A fitted model's guesses for known or invented materials (not calculations)

With ML-r2SCAN+rVV10, we obtain for LiW2O4I2Cl3 (space group C2/c) a cohesive energy of the solid of 4.70 eV atom⁻¹.
Calculations on Sc2ZrS5 (space group Pnma) with ML-hybrid DFT (HSE06) yield a clamped-ion polarisability of 26.0 Å³ per formula unit.
With ML-DFT (r2SCAN), we obtain for Cr$_3$Si$_4$ (chromium silicide) (space group #139) a reflectivity (633 nm) of 45.3 %.
With ML-r2SCAN+rVV10, we obtain for ScSbS$_4$ (space group #2) (at 300 K) a thermal diffusivity due to phonons of 2.05 mm²/s.
With ML-DFT (r2SCAN), we obtain for intermetallic Mg$_2$Pd$_4$InAg (space group #166) a speed of sound (longitudinal) of 4.16 km/s.
With ML-DFT (r2SCAN), we obtain for La6ZnMg5 (space group Immm) a −Re(ε)/Im(ε) at a wavelength of 633 nm of 0.31.
Calculations on CdZr6S5 (space group C2/m) with ML-DFT (r2SCAN) yield a bulk modulus of elasticity of 120 GPa.
With ML-DFT (r2SCAN), we obtain for CaSnN2 (space group I-42d) (at 300 K) a lattice thermal conductivity κ$_L$ of 12.4 W/(m K).
With ML-DFT (r2SCAN), we obtain for La$_2$CoSnN (lanthanum cobalt tin nitride) (space group #11) an interband contribution to ε$_2$ at 0.5 eV of 29.9.
Calculations on Zr3Ni3Au2N2 (space group Amm2) with ML-DFT (r2SCAN) yield an electrical resistivity times electron MFP of 21.2 ×10⁻¹⁶ Ω m².
With ML-r2SCAN+U, we obtain for YMgF$_5$ (yttrium magnesium fluoride) (space group #15) an E of 111 GPa.
With ML-hybrid DFT (HSE06), we obtain for Ga$_3$Te$_2$Se (space group #63) a predicted direct band gap of 1.53 eV.